Machine-learning estimates, not calculations

Cu₂SnTe₃(010)/MgS(100) interface; estimated r²SCAN+rVV10 (remark: this method failed a lab check: work of separation); work of separation W_sep 0.27 J m-2
F-43m LiAlSi(100) on I-42d CdGeAs2(100); estimated r²SCAN+rVV10; work of separation W_sep 1.7 J m-2